Estimated by a model fitted to DFT

ML-predicted r2SCAN+rVV10 run on cubic Laves phase ZrW2(111)/TiSi2-type RuAl2(001) interface (remark: this method failed a lab check: work of separation) finished: work of separation W_sep = 4.37 J m⁻²
ML-predicted r2SCAN+rVV10 run on Y(0001)/Y2Si2O7(110) (thortveitite type) (remark: this method failed a lab check: a work of adhesion's change between two substrates) finished: work of separation W_sep = 1.42 J m⁻²